Machine-learning estimates, not calculations

When Ta migration by the vacancy mechanism in TiC [Fm-3m] (rock-salt, on Ti's site, paired with a vacancy of Ti) is calculated with ML-r2SCAN, the migration barrier is 5.67 eV.

When vacancy-mediated Cr diffusion on the C sublattice in carbon (C) [Fd3̄m, cubic] (diamond-cubic, charge state 0) is calculated with surrogate HSE06, the migration barrier is 8.59 eV.

We ran ML-r2SCAN on vacancy-mediated S diffusion on the Co sublattice in cobalt disilicide (CoSi₂) [Fm3̄m, cubic] (fluorite-type) and found that its migration barrier is 2.67 eV.

When P migration by the interstitial mechanism in HfO2 [P21/c] (monoclinic, charge +1) is calculated with ML-predicted r2SCAN, the migration barrier is 2.33 eV.